Estimates, from a fitted model

ML-estimated refractive index:
Sc0.09Al0.91N 2.2
Ba3P3IO10 1.7
CrZnNa2F7 1.4
Tl4Rb3K3Se5O20 1.7
Cd2Rb2Se3O12 1.7
CoNaCl3 1.7
SrSnB2Te6 3.3
tetragonal Rb4GeW4O16 (space group I4_1/a) 1.8
CsP3O8 1.5
Al2Ge2H4O9 1.6
AgGaTiO4 2.1
CaBr2·H2O 1.7
Ni3KP5O16 1.6
trigonal aluminium orthovanadate (space group P3_121) 1.8
Sr2.82InCd0.18RhO6 2.1
tetragonal ZrCO4 (space group I4_1/amd) 2.0
Cs0.98Rb0.02ICl2 1.7
LiCuO3 2.6
C0.96N0.04 2.4
MnH2CS3F 2.0
Ga2SiO5 1.8
SrIF7 1.5
Na2PtCl6 1.8